Machine-learning estimates, not calculations

With estimated r2SCAN+rVV10, we obtain for cubic Ag(110) on top of tetragonal TaBO4(100) (remark: this method failed a lab check: work of separation) a W_sep of 0.79 J/m².